Formula; Method; Remark; Interfacial work of separation [J/m^2]
Sb(0001)/fluorite-structured SrF2(110) interface; ML-r²SCAN+rVV10; this method failed a lab check; 0.23
Fe(110)/wurtzite-structured AlN(11−20) interface; ML-r²SCAN+rVV10; this method failed a lab check; 2.48
Rh(111)/rock salt-structured TiC(110) interface; ML-r²SCAN+rVV10; this method failed a lab check; 5.29
Rh(001)/Co2Si-structured Ni2Si(210) interface; ML-r²SCAN+rVV10; this method failed a lab check; 4.71
CoAl(110) on Si3N4(0001) (α-silicon nitride structure); ML-r²SCAN+rVV10; this method failed a lab check; 2.18
Al(111)/fluorite-structured NiSi2(110) interface; ML-r²SCAN+rVV10; this method failed a lab check; 1.98
Pb(001)/Al-terminated aluminium diboride-structured AlB2(10−14) interface; ML-r²SCAN+rVV10; this method failed a lab check; 1.09
Na(110)/antifluorite-structured Na2O(111) interface; ML-r²SCAN+rVV10; this method failed a lab check; 0.27